Q: What does ML-DFT (r2SCAN) give for TaFeRhAu (Pmmm)?
A: The magnetic moment per atom is 0.076 Bohr magnetons per atom.

Task: estimate the ML-r²SCAN+rVV10 result for Ir(111)/Hf-terminated orthorhombic perovskite-type SrHfO3(010).
Answer: interfacial distance 2.16 Å

Q: What does ML-DFT (r2SCAN) give for tetragonal Al2 Pt3 Rh1 Si4 (P-4m2)?
A: The inverse volume compressibility is 178 GPa.

Task: estimate the ML-DFT (r2SCAN) result for Mg3Tb2O5Cl2 (Pnma) (remark: 4f levels left out).
Answer: pressure coefficient of the band gap dE_g/dP 21 meV/GPa

Task: estimate the ML-r²SCAN+rVV10 result for orthorhombic Al1 In1 S5 Sr2 (Cmc21) (calculated at 300 K).
Answer: % of heat-carrying phonon scattering from 4ph processes 12.4

Q: What does ML-DFT (r2SCAN) give for orthorhombic B1 F3 (Cmcm)?
A: The largest gap in the phonon spectrum is 189 cm^-1.

Q: What does ML-r²SCAN+rVV10 give for TiN(001)/calcite-type MgCO3(10−14) (remark: this method failed a lab check)?
A: The contact angle (CA) is 134 degrees.

Task: estimate the ML-r²SCAN with spin–orbit coupling result for Na3Co3GeO8 (P-4).
Answer: r²SCAN bandgap including SOC 1.24 eV